Estimates for ideal, clean interfaces

Pt(001)/diamond-structured C(111) stack by surrogate r²SCAN+rVV10 (remark: this method failed its lab check) → ideal work of separation (W_sep) 2.27 J m-2
CrB-type NiB(010) on tetragonal MgH2(100) by surrogate r²SCAN+rVV10 (remark: this method failed a lab check: work of separation) → separation work 1.77 J m-2